formula	space group	system	theory	remark	result
MnLiNa2C2(011) surface	Ibam, #72	-	ML-r²SCAN	-	work function 2.57 eV
Al28B7As8P27	Amm2, #38	-	ML-r2SCAN+rVV10	-	mean electron mass 0.46 m_e
Ni(001) on Ta2Si(112) (CuAl2 structure)	-	-	ML-r2SCAN+rVV10	this method failed a lab check	work of separation 4.79 J/m²
amorphous SiO2/HfO2 stack with an oxide layer whose cations are 75% ytterbium and 25% niobium	-	-	ML-r²SCAN	a learned potential made the glass; this method failed a lab check; the HfO2 is largely crystalline	threshold shift -0.135 V
CoFeAs2	Cm, #8	-	ML-r²SCAN	-	shear modulus 66 GPa
scandium monosilicate	Imm2, #44	-	ML-r²SCAN	-	predicted band gap 4.40 eV
AlGaSb2(001) with a Ti3SiC2 overlayer	-	-	ML-r2SCAN with HSE06 band edges	this method failed a lab check	electron barrier 0.44 eV
germanium-tellurium-selenium-sulfur glass (25 at.% Ge, 38 at.% Te, 13 at.% Se and 24 at.% S)	-	-	ML-r2SCAN+rVV10	a learned potential made the glass	density 4.40 g/cm³
P0.6Zn0.4O1.9 in contact with 4H-SiC	-	-	ML-r2SCAN with hybrid band edges	a learned potential made the glass; this method failed a lab check	electron barrier 2.65 eV
Si6Ag9Sn5	P6_3/mmc, #194	Ag–Sn exchange defect, charge: 0	ML-r²SCAN	-	energy to exchange two nearby atoms 0.44 eV
W2O3	P63/mcm	(11-23) surface	ML-r²SCAN	-	surface energy 1.60 J/m2
ordered NaSr0.5Ca0.5Fe2H6	P4/nmm, #129	-	ML-GGA-PBEsol	-	phonon-limited resistivity at 300 K 30.9 μΩ cm
Te-Al-Si-O glass (cation ratio Te:Al:Si = 39:36:25)	-	-	ML-r2SCAN+rVV10	a learned potential made the glass	formation energy -2.26 eV/atom
Si33.1Sr7.8O29.6N29.6 glass	-	-	ML-r2SCAN+rVV10	a learned potential made the glass	Young's modulus 120 GPa
YSrF5	C2/c, #15	fluorine monovacancy	ML-HSE	further charges may be stable	transition level above valence band (0/-1) 8.44 eV
NbMg2DyO6(01-15) surface	R3m, #160	from the bulk band edges	ML-HSE	4f levels left out	ionization energy 7.76 eV
arsenic-antimony-tellurium-selenium glass (8 at.% As, 7 at.% Sb, 62 at.% Te and 23 at.% Se)	-	-	ML-r2SCAN+rVV10	a learned potential made the glass	Young's modulus 18.5 GPa
Rb5H3Cl2	C2/c, #15	-	ML-HSE	-	predicted band gap 4.38 eV
gallium-arsenic-antimony-tellurium-selenium glass (11 at.% Ga, 12 at.% As, 17 at.% Sb, 45 at.% Te and 15 at.% Se)	-	-	ML-HSE	a learned potential made the glass	predicted gap without tail states 1.45 eV
orthorhombic MoO3(100)/cubic NaI(110) interface	-	-	ML-r2SCAN+rVV10	this method failed a lab check	work of separation 0.22 J/m²
BAs(001) with an InP3 overlayer	-	-	ML-r²SCAN	-	interface energy 0.76 J/m²
CaSrNaSiO4F	Ima2, #46	-	ML-r²SCAN	-	electronic permittivity by r2SCAN 2.73
Cr2AlC on Ge(001)	-	-	ML-r²SCAN	-	interface energy 1.26 J/m²
CoScSe	F-43m, #216	-	ML-r2SCANh	-	static permittivity 21.9